Machine-learning estimates, not calculations

## F$\bar{4}$3m TiNiSn(110)/I$\bar{4}$2d CdSnAs$_{2}$(100) junction
ML-predicted r2SCAN+rVV10 results
work of separation: 1.9 J/m²

## Cmcm SrSn(001) on Cmmm Nb5B6(010)
ML-predicted r2SCAN+rVV10 results
work of separation: 2.3 J/m²

## Im$\bar{3}$m Mo(110)/Fddd Sc$_{2}$Se$_{3}$(001) junction
ML-predicted r2SCAN+rVV10 results
remark: this method failed a lab check: work of separation
work of separation: 1.8 J/m²

## I4/mmm In(110)/Fm$\bar{3}$m Ir(110) junction
ML-predicted r2SCAN+rVV10 results
work of separation: 3.7 J/m²

## RuAl(110) on ZnAl2O4(001) (spinel structure)
ML-predicted r2SCAN+rVV10 results
remark: this method failed a lab check: a work of adhesion's change between two substrates
work of separation: 1.2 J/m²

## P6/mmm ThNi$_{2}$(10$\bar{1}$0)/F$\bar{4}$3m CdS(110) junction
ML-predicted r2SCAN+rVV10 results
remark: this method failed a lab check: work of separation
work of separation: 2.1 J/m²

## Ni(001) on TaN-ended Ta2N(11−21) (ε-Fe2N structure)
ML-predicted r2SCAN+rVV10 results
remark: this method has passed no lab check, and failed one on pairs that react
work of separation: 4.8 J/m²

## Pnma AlO$_{2}$H(100)/P2$_{1}$2$_{1}$2$_{1}$ GeF$_{2}$(011) junction
ML-predicted r2SCAN+rVV10 results
work of separation: 0.5 J/m²

## P4/nmm LaCuOS(001)/P4/nmm AgLaOS(102) junction
ML-predicted r2SCAN+rVV10 results
work of separation: 1.5 J/m²

## P63/mmc Ti3AlC2(0001) on Fm-3m NbN(100)
ML-predicted r2SCAN+rVV10 results
work of separation: 3.6 J/m²

## Pm$\bar{3}$m NdCd(110)/Cc Cu$_{2}$SnS$_{3}$(010) junction
ML-predicted r2SCAN+rVV10 results
remark: this method failed a lab check: work of separation
work of separation: 2.4 J/m²

## F-43m GaSb(111)B on R-3m RbLaS2(0001)
ML-predicted r2SCAN+rVV10 results
work of separation: 0.5 J/m²

## P6$_{3}$/mmc Ru$_{2}$B$_{3}$(10$\bar{1}$0)/Fm$\bar{3}$m SrO(100) junction
ML-predicted r2SCAN+rVV10 results
remark: this method failed a lab check: work of separation
work of separation: 1.2 J/m²

## Pm-3m FeCo(110) on R-3m GaGeTe(0001)
ML-predicted r2SCAN+rVV10 results
remark: this method failed a lab check: work of separation
work of separation: 0.9 J/m²

## P21/m NbSe3(10-1) on I-42d AgInS2(101)
ML-predicted r2SCAN+rVV10 results
remark: this method failed a lab check: work of separation
work of separation: 0.4 J/m²

## I4/mcm W$_{2}$B(211)/Pnma Sn$_{2}$S$_{3}$(001) junction
ML-predicted r2SCAN+rVV10 results
remark: this method failed a lab check: work of separation
work of separation: 2 J/m²